Estimates for ideal, clean interfaces

Calculations on Fm-3m Ag(100) on P63/mmc Tc(0001) with ML-r2SCAN+rVV10 yield a work of separation of 2.99 J/m².